Output of a DFT surrogate for known or invented materials (not calculations).

Within ML-r2SCAN+U, TiFeY2O6 (space group Cm) (remark: without LO-TO splitting) is found to have an ω_max(Γ) of 683 1/cm.
CdAlMnS (space group R3m) was studied in ML-HSE06 (remark: without LO-TO splitting), where its ω_max(Γ) equals 381 1/cm.
Within ML-r2SCAN, Cu2Zn2Sc2SiO8 (space group R3m) (remark: without LO-TO splitting) is found to have an ω_max(Γ) of 867 1/cm.
Within ML-r2SCANh, cubic perovskite PaKO3 (remark: without LO-TO splitting) is found to have an ω_max(Γ) of 446 1/cm.
HgTaK3CsF11 (space group Pm-3m) was studied in ML-r2SCAN (remark: without LO-TO splitting), where its ω_max(Γ) equals 603 1/cm.
Within ML-r2SCAN+U, Ba4MgO5 (space group P4/nmm) (remark: without LO-TO splitting) is found to have an ω_max(Γ) of 556 1/cm.
Within ML-r2SCAN+rVV10, Ba3CaAs2O (space group I-4m2) (remark: without LO-TO splitting) is found to have an ω_max(Γ) of 332 1/cm.
PdSnNb3K5Se10 (space group Cc) was studied in ML-r2SCAN (remark: without LO-TO splitting), where its ω_max(Γ) equals 333 1/cm.
GeSbSe3 (space group Pnma) was studied in ML-r2SCAN (remark: without LO-TO splitting), where its ω_max(Γ) equals 263 1/cm.
BeB3N4 (space group P-43m) was studied in ML-r2SCAN (remark: without LO-TO splitting), where its ω_max(Γ) equals 1058 1/cm.
Within ML-r2SCAN+U, Ti3V5O16 (space group Cm) (remark: without LO-TO splitting) is found to have an ω_max(Γ) of 887 1/cm.
magnesium gallium sulfide (MgGa2S4) (space group I-4) was studied in ML-r2SCAN+rVV10 (remark: without LO-TO splitting), where its ω_max(Γ) equals 382 1/cm.
potassium indium pyrophosphate (KInP2O7) (space group P21/c) was studied in ML-r2SCAN (remark: without LO-TO splitting), where its ω_max(Γ) equals 1244 1/cm.
CsMoRh3 (space group P1) was studied in ML-HSE06 (remark: without LO-TO splitting), where its ω_max(Γ) equals 292 1/cm.
Within ML-r2SCAN, K2WO4 (space group Pnma) (remark: without LO-TO splitting) is found to have an ω_max(Γ) of 957 1/cm.
Within ML-r2SCAN, LaGaIrO6 (space group P-31c) (remark: without LO-TO splitting) is found to have an ω_max(Γ) of 728 1/cm.
BiLaS3 (space group Pnma) was studied in ML-r2SCAN+rVV10 (remark: without LO-TO splitting), where its ω_max(Γ) equals 304 1/cm.
PtK2O2 (space group Immm) was studied in ML-r2SCAN+rVV10 (remark: without LO-TO splitting), where its ω_max(Γ) equals 568 1/cm.
Within ML-r2SCAN, ZnNaKAs2O7 (space group P21/c) (remark: without LO-TO splitting) is found to have an ω_max(Γ) of 925 1/cm.
Within ML-r2SCAN+rVV10, Tl4GeSe4 (space group P-43n) (remark: without LO-TO splitting) is found to have an ω_max(Γ) of 261 1/cm.
NdTbFeInO6 (space group P-1) was studied in ML-HSE06 (remark: without LO-TO splitting), where its ω_max(Γ) equals 659 1/cm.
MoFeNa3O6 (space group P21/c) was studied in ML-r2SCAN+U (remark: without LO-TO splitting), where its ω_max(Γ) equals 825 1/cm.
Ni4NF5 (space group P4) was studied in ML-r2SCAN (remark: without LO-TO splitting), where its ω_max(Γ) equals 641 1/cm.
Within ML-r2SCAN, Pt2CdSe3 (space group P-3m1) (remark: without LO-TO splitting) is found to have an ω_max(Γ) of 225 1/cm.